# Estimates from a network trained on simulations for materials that may not exist

Q: What does ML-r2SCAN+rVV10 give for a-Si–Ge–Al–Zr–O (25.3 at.% Si, 3 at.% Ge, 2.7 at.% Al, 2.7 at.% Zr and 66.2 at.% O) (remark: a learned potential made the glass)?
A: The formation energy relative to the pure elements is -2.9 eV per atom.

Task: estimate the ML-r2SCAN meta-GGA result for amorphous Bi53N47 (remark: a learned potential made the glass).
Answer: formation energy relative to the pure elements 0.1 eV per atom

Task: estimate the ML-r2SCAN+rVV10 result for a-Ta₂₅.₈La₃.₉O₇₀.₃ (remark: a learned potential made the glass).
Answer: formation energy relative to the pure elements -3.1 eV per atom

Task: estimate the ML-r2SCAN+rVV10 result for a-GeSbTeSe (atomic ratio Ge:Sb:Te:Se = 23:18:5:54) (remark: a learned potential made the glass).
Answer: formation energy relative to the pure elements -0.2 eV per atom

Q: What does ML-r2SCAN+rVV10 give for a-Pb–Hf–Si–O–N (18 at.% Pb, 16.3 at.% Hf, 9.7 at.% Si, 28 at.% O and 28 at.% N) (remark: a learned potential made the glass)?
A: The formation energy relative to the pure elements is -1.9 eV per atom.

Task: estimate the ML-r2SCAN+rVV10 result for a-Hf–Zr–Sc–O–N (22.1 at.% Hf, 13.6 at.% Zr, 3.1 at.% Sc, 31.2 at.% O and 30 at.% N) (remark: a learned potential made the glass).
Answer: formation energy relative to the pure elements -2.7 eV per atom

Task: estimate the ML-r2SCAN+rVV10 result for amorphous Sb72Ga20Si8 oxide (remark: a learned potential made the glass).
Answer: formation energy relative to the pure elements -1.6 eV per atom

Task: estimate the ML-r2SCAN+rVV10 result for a-SiPOH (atomic ratio Si:P:O:H = 35:42:3:20, mass density 2.064 g cm⁻³) (remark: a learned potential made the glass).
Answer: formation energy relative to the pure elements -0.1 eV per atom